Output of a DFT surrogate for real and hypothetical materials.

Calculations on CaY$_{2}$GeC (P4/mmm) with ML-r²SCAN yield an energy of the lowest plasmon mode of 13.0 eV.